* interface between Cd(0001) and W5Si3-structured W5Si3(101): ML-r2SCAN+rVV10 (remark: this method failed a lab check) work of separation 1.97 J/m²